Estimates for ideal, clean interfaces

| crystal | functional | remark | result |
|---|---|---|---|
| V3Sb(111) with an Ac(111) overlayer | ML-r2SCAN+rVV10 | - | work of interfacial separation 2.54 J/m² |
| ThTe(110) with a ZrN(100) overlayer | ML-r2SCAN+rVV10 | - | work of interfacial separation 1.44 J/m² |
| ScSi(010) with a CuSe2(010) overlayer | ML-r2SCAN+rVV10 | - | work of interfacial separation 2.05 J/m² |
| CsICl2(01-12) with a hexagonal CdS(10-10) overlayer | ML-r2SCAN+rVV10 | - | work of interfacial separation 0.24 J/m² |
| Bi4Se3(0001) with an YAg(100) overlayer | ML-r2SCAN+rVV10 | - | work of interfacial separation 3.3 J/m² |
| SrPd2(111) with a TaB(010) overlayer | ML-r2SCAN+rVV10 | - | work of interfacial separation 2.68 J/m² |
| ZrGeTe4(010) with a SiC2N4(110) overlayer | ML-r2SCAN+rVV10 | - | work of interfacial separation 0.12 J/m² |
| I4/m Zr5Te4(110) on Pnma Na2S5(011) | ML-r2SCAN+rVV10 | this method failed a lab check: work of separation | work of interfacial separation 0.8 J/m² |
| Pnma TiB(001) on Pm-3m CuAu3(110) | ML-r2SCAN+rVV10 | - | work of interfacial separation 3.58 J/m² |
| ZnSiAs2(100) with a ZrGe2(010) overlayer | ML-r2SCAN+rVV10 | this method failed a lab check: work of separation | work of interfacial separation 1.42 J/m² |
| Ba3P4(010) with an InS(100) overlayer | ML-r2SCAN+rVV10 | - | work of interfacial separation 0.83 J/m² |
| RuAl2(001) with an InSe(0001) [P6_3/mmc] overlayer | ML-r2SCAN+rVV10 | - | work of interfacial separation 0.62 J/m² |
| LaS(100) with a FePt(100) overlayer | ML-r2SCAN+rVV10 | - | work of interfacial separation 1.9 J/m² |
| Tl(0001) on a BaSO4(100) (baryte type) substrate | ML-r2SCAN+rVV10 | this method failed a lab check: a work of adhesion's change between two substrates | work of separation (WoS) 0.42 J/m² |
| R-3m CdCl2(0001) on Pnma YAlO3(110) | ML-r2SCAN+rVV10 | - | work of interfacial separation 0.35 J/m² |
| Pm-3m SrTl(100) on I4/mmm Mn2Au(001) | ML-r2SCAN+rVV10 | - | work of interfacial separation 2.12 J/m² |